Estimated by a model fitted to DFT

We ran ML-r2SCAN+rVV10 on Fm-3m CeO2(110) on R-3c NdAlO3(10-14) and found that its work of separation (WoS) is 1.7 J/m^2.